TaPd4InAu2Sb (Amm2) was studied in ML-DFT (PBEsol), where its formation enthalpy equals -0.34 eV atom⁻¹.

The (11-20) facet of trigonal Ni2Be2Ge (P3m1) was studied in ML-RPBE, where its adsorption energy of atomic hydrogen at the GGA-RPBE level equals -0.34 eV.